Properties predicted by machine learning for materials that may not exist

Calculations on the Cd–Be antisite pair in BeCdTe$_{2}$ (I-42d) (charge: 0) with ML-r²SCAN+rVV10 yield a formation energy of a close antisite pair of 0.18 eV.
Calculations on a neutral V$_\text{Ga}$ center in AlGa$_{2}$Hf (I4/mmm) (Ga-rich) with ML-r²SCAN yield a formation enthalpy of 1.58 eV.
Calculations on NbAcO$_{4}$ (Cmc2$_{1}$) with ML-PBEsol yield a G of 58 GPa.
Calculations on the (10-13) surface of Pb2TaO2Br (P3121) with ML-r²SCAN yield a specific surface energy of 0.28 J/m2.
Calculations on the interface between Sc$_{2}$Sb and Si(111) with ML-r²SCAN yield a specific interfacial energy of 0.22 J/m2.
With ML-HSE06 with spin-orbit coupling where it matters, averaged at 300 K, over all directions, we obtain for Ag$_{2}$CdZn$_{6}$GeSe$_{3}$S$_{7}$ (P2$_{1}$/c) an average effective mass of holes with the HSE06 hybrid functional of 0.98 mₑ.
Calculations on amorphous Cu46Si18P36 with ML-r²SCAN (remark: a learned potential made the glass; the modulus is about 15% above a fully relaxed glass's) yield a Young's modulus of elasticity of 79 GPa.
With ML-HSE06, we obtain for amorphous Si$_{0.72}$Ta$_{0.28}$O$_{1.161}$N$_{0.653}$ (remark: a learned potential made the glass) an estimated bandgap energy with band tails included of 3.28 eV.
Calculations on a (0001) slab of CuMo$_{16}$Ge$_{4}$C$_{8}$Se$_{8}$ (R3m) with ML-r²SCAN yield a ΔE_F* (r2SCAN) of 0.87 eV.
Calculations on IrRhMg$_{6}$ (Cm) with ML-r²SCAN yield an ω$_{p}$ of 4.60 eV.
Calculations on amorphous Zr$_{69}$Mo$_{23}$Si$_{8}$ with ML-r²SCAN (remark: a learned potential made the glass; the modulus is about 15% above a fully relaxed glass's) yield a Young's modulus of elasticity of 87 GPa.
With ML-HSE06, we obtain for a H$_\text{i}$ center in CaZrO$_{3}$ (calcium zirconate) (R3c) (remark: further charges may be stable) an acceptor ionization energy (0/-1) of 4.29 eV.
With ML-r²SCAN, we obtain for Sr in the Ag matrix (T = 550 K) a grain boundary segregation free energy of -0.92 eV.
Calculations on a (01-15) slab of Sc$_{2}$LiNaSe$_{4}$ (R-3m) with ML-r²SCAN yield a specific surface energy of 0.48 J/m2.
With ML-r²SCAN, we obtain for K2SiAg2RhF12 (R3) (remark: without LO-TO splitting) a top zone-centre optical mode of 704 cm^-1.
With ML-r²SCAN+rVV10, we obtain for a two-layer AgGaP$_{2}$Te$_{6}$ slab (remark: this method failed a lab check) a reversible work of separation per unit interface area of 0.297 J/m2.
With ML-r²SCAN+D3, we obtain for amorphous Ge18Ga11Se63Te8 (remark: a learned potential made the glass) a ΔE$_{f}$ of -0.23 eV atom⁻¹.
Calculations on a (30-1) slab of FrAsCl$_{6}$ (C2/c) with ML-r²SCAN yield a specific surface energy of 0.10 J/m2.
Calculations on Zr3Ni4Zn2 (P-62m) with ML-PBEsol yield an intrinsic resistivity at 300 K of 56 μΩ·cm.
With ML-r²SCAN+rVV10, we obtain for InMnYFrBr$_{7}$ (P-1) an electron effective mass m* of 2.39 mₑ.
Calculations on N on O's site in Ba2Sn3O8 (C2/m) with ML-HSE06 (remark: further charges may be stable) yield an acceptor ionization energy (0/-1) of 1.93 eV.
With ML-r²SCAN, we obtain for Re on amorphous SiO2 (remark: a learned potential made the glass) an unrelaxed work of separation of 1.35 J/m2.
With ML-r²SCAN, we obtain for a (310) slab of europium stannate pyrochlore (from the bulk band edges) a valence band maximum below the vacuum level of 5.60 eV.
Calculations on Sc2Nb10C5I5 (P2) with ML-r²SCAN yield a G of 34.8 GPa.